Estimates, from a fitted model

Near room temperature, the ML-estimated Young's modulus of Ta0.33Fe0.3082Mn0.0268Al0.335 is 215 GPa.

Near room temperature, the ML-estimated Young's modulus of Fe3.36Ge0.64N0.86 is 196 GPa.